Surrogate-model predictions

Crystal, Space group, Case, Functional, Remark, Result
Cd1 Te1, -, "vacancy-assisted diffusion of substitutional Hf on Cd sites, q=-2", ML-estimated DFT (r2SCAN), -, migration barrier 1.39 eV
alpha-Al2O3, R-3c, B on Al's site next to C on O's site, estimated hybrid DFT (HSE06), -, binding energy (positive means attraction) for B_Al⁰ + C_O¹⁻ ⇌ (B_Al-C_O)¹⁻ 1.1 eV
β-Si₃N₄, -, La_Si–O_N complex, ML-predicted hybrid DFT (HSE06), -, binding energy (positive means attraction) for E_F = E_v + E_g/2 2.09 eV
Ge, -, S_Ge–Liᵢ complex, surrogate hybrid DFT (HSE06), shallow levels aren't counted, E(1-/1+) - E_VBM 0.73 eV
hexagonal BN, "P6₃/mmc, #194", "Pt diffusing interstitially, q=+2", ML-predicted hybrid DFT (HSE06), -, migration barrier 0.65 eV
wurtzite GaN, P63mc, As on N's site next to interstitial O, ML-predicted hybrid DFT (HSE06), -, binding energy (positive means attraction) for neutral defects 0.08 eV
tetragonal SrTiO₃, -, Hf_Sr–Ta_Ti complex, surrogate hybrid DFT (HSE06), -, binding energy (positive means attraction) for Hf_Sr²⁺ + Ta_Ti¹⁺ ⇌ (Hf_Sr-Ta_Ti)³⁺ -0.05 eV
2H-MoS₂, "P6₃/mmc, #194", B_Mo–Re_Mo complex, ML-hybrid DFT (HSE06), -, "binding energy (positive means attraction) for n-type limit, E_F = E_c 0.63 eV"
2H-WSe₂, "P6₃/mmc, #194", Li_W–Feᵢ complex, estimated hybrid DFT (HSE06), -, binding energy (positive means attraction) for neutral defects 3.09 eV
monoclinic Ga₂O₃, -, Mg_Ga–Si_O complex, surrogate hybrid DFT (HSE06), -, binding energy (positive means attraction) for Mg_Ga¹⁻ + Si_O²⁺ ⇌ (Mg_Ga-Si_O)¹⁺ 1.02 eV
zincblende Si₀.₅Ge₀.₅, -, "Ag_Si–V_Ge complex, chemically ordered alloy", ML-estimated hybrid DFT (HSE06), -, binding energy (positive means attraction) for Ag_Si¹⁻ + V_Ge¹⁻ ⇌ (Ag_Si-V_Ge)²⁻ 2.2 eV
Si, -, Ag_Si–Te_Si complex, estimated hybrid DFT (HSE06), -, "binding energy (positive means attraction) for p-type limit, E_F = E_v 0.82 eV"